Estimates, from a fitted model

Columns: ML-estimated band gap energy [eV]; ML-estimated energy of formation [eV per atom]
Cs4GeP4Se10.8S1.2, 2.07, -0.74
Sb2Se2.36S0.64, 1.20, -0.26
MgSb2Si (I-42d), 1.37, -0.15
BaHgS1.9Se0.1, 1.88, -1.3
Ce0.9Cr0.1Sb2BO8, 2.75, -2.3
B49H26, 3.20, -0.01
PrH3O2.75S0.25, 4.58, -2.0
Ga4CeNaTe8, 1.05, -0.75